| formula | space group | case | theory | formation energy E_f [eV] |
|---|---|---|---|---|
| Ni₄GaGe | Pmc2₁, No. 26 | V(Ge)[0] center, Ge-rich | ML-r²SCAN | 2.00 |
| NiFeO3 | P-1 | neutral O vacancy, O-rich | ML-r²SCAN | 2.28 |
| Mg3Cr2TeO12 | P2/c | neutral O vacancy, O-rich | ML-HSE06 | 1.44 |
| Cs₂CuCdGaS₄ | Ima2, No. 46 | V(S)[0] center, S-rich | ML-r²SCAN | 2.64 |
| TiCoZn | P4mm | neutral Ti vacancy, Ti-rich | ML-r²SCAN | 2.80 |
| Ta₃Al₃Zn₁₀Ge₂B₉ | C2/m, No. 12 | V(Al)[0] center, Al-rich | ML-r²SCAN | 0.58 |
| BaSb8 | P-1 | neutral Sb vacancy, Sb-rich | ML-r²SCAN | 0.64 |
| GaGeSe3 | P-31m | neutral Se vacancy, Se-rich | ML-r2SCAN+rVV10 | 1.34 |